Estimates for ideal, clean interfaces

Q: What does ML-r2SCAN+rVV10 give for tetragonal tantalum phosphide (001) on top of cubic thorium mononitride (100)?
A: The work of separation per unit area is 2.82 J m-2.

Task: estimate the ML-r2SCAN+rVV10 result for lanthanum (111) on top of strontium molybdate (112) (remark: this method failed a lab check: a work of adhesion's change between two substrates).
Answer: interface separation energy 1.69 J m-2